Task: estimate the ML-DFT (r2SCAN) result for the (001) face of Cr5 P3 Ti1 (P21/m, #11).
Answer: work function Φ 3.98 eV